Predictions of a model fitted to DFT for materials that may not exist

ML-r²SCAN run on Zn(NH2)Cl (space group Pmm2) finished: shear modulus μ = 11 GPa